# Output of a DFT surrogate for materials that may not exist (not calculations)

compound; space group; case; functional; remark; result
amorphous silicon calcium oxynitride (Ca/(Si+Ca) = 0.26, N/(N+O) = 0.07); -; -; ML-DFT (r2SCAN); a learned potential made the glass; formation energy per atom (ΔE_f) -2.88 eV/atom
La₇Na₇Se₁₉Te; Pn3̄m, no. 224; point defect O_Se; an ML model of the study of a defect (r2SCAN+rVV10, against HSE06's band edges, with one trapped carrier's self-interaction removed); further charges may be stable; defect formation energy at mid-gap under the most favorable growth conditions 1.22 eV
XeIF₇(110) grown on niobium(110); -; -; ML-r2SCAN+rVV10; this method failed a lab check; W_sep 5.22 J m⁻²
TiW(111) [bcc (111)]/PZT 50/50 (110) [perovskite (100)] interface; -; -; ML-r2SCAN+rVV10 with HSE06 band edges; this method failed a lab check; electron Schottky barrier 0.59 eV
amorphous As₀.₄₅Se₀.₅₅; -; -; an ML model of a learned potential; -; mass density 4.25 g/cc
Sr₃Hf/hafnium oxide interface, with 4.5 O/nm² at the interface; -; -; ML-DFT (r2SCAN); "a learned potential made the glass; this method failed a lab check"; WF_eff 3.27 eV
RhAgBi; P-1; -; ML-DFT (r2SCAN); -; predicted energy gap 0.00 eV
CoHfO3; R-3; -; ML-r2SCAN+U; -; conduction-band effective mass 12.2 m_e
monolayer arsenene on Ir(111); -; -; ML-r2SCAN+rVV10; -; work of separation without relaxation 1.99 J m⁻²
C₂H₆NO₄RbS₂; P2₁/c, no. 14; neutral point defect v_H, H-rich; ML-DFT (r2SCAN); -; formation energy 1.83 eV
H₂O₄Ra(101) slab; P4/mnc, no. 128; -; ML-r2SCAN+rVV10; -; ionization potential (IP) 5.23 eV
LaO₅TiY; P4/mmm, no. 123; -; ML-DFT (r2SCAN); -; isotopically pure average lattice thermal conductivity at 300 K (r2SCAN, BTE) 4.1 W/(m·K)
strontium titanate (100)/hexagonal molybdenum ditelluride (0001) heterostructure; -; -; ML-r2SCAN+rVV10 with HSE06 band edges; -; valence band offset ΔE_v (positive if lower in MoTe₂) -1.54 eV
amorphous boron silicon hafnium oxynitride (Si/(B+Si+Hf) = 0.14, Hf/(B+Si+Hf) = 0.08, N/(N+O) = 0.5); -; -; ML-r2SCAN+rVV10; a learned potential made the glass; Young's modulus E 93 GPa
Y4C2Te; Cmcm; -; ML-DFT (PBEsol); -; elastic shear modulus 53 GPa
P₄Sc₃Zr₂; C2/m, no. 12; neutral point defect v_P, P-rich; ML-DFT (r2SCAN); -; formation energy 3.96 eV
CaGaS₄Sc; Imma, no. 74; -; ML-DFT (r2SCAN); -; high-frequency dielectric constant ε_∞ 6.26
Ba3Sn2N2; P21; (10-1) surface; ML-r2SCAN+rVV10; -; workfunction 2.61 eV
CsSrF3; Pm-3m; (110) surface, from the bulk band edges; ML-hybrid DFT (HSE06); -; ionization potential (IP) 9.05 eV
Ag₅La₃Nd₂O₁₅; Pbcm, no. 57; -; ML-DFT (r2SCAN); -; effective mass (holes) 4.0 m_e
RbTmO₂(101̄4)/barium stannate (110) heterostructure; -; -; ML-r2SCAN+rVV10 with HSE06 band edges; 4f levels left out; valence band offset ΔE_v (positive if lower in BaSnO₃) 1.52 eV
Ag₈Cl₄₀K₈Nd₇Sc(001) slab; P1̄, no. 2; -; ML-DFT (r2SCAN); 4f levels left out; ionization potential (IP) 6.47 eV
HoNaS₂; C2/m, no. 12; -; ML-r2SCANh; -; ε(0) 12.2
AsRh₂; Pnnm, no. 58; -; ML-DFT (r2SCAN); -; elastic shear modulus 63 GPa